* monoclinic NaY(NH2)4 [C2/c]: ML-r²SCAN CBM effective mass 0.5 m_0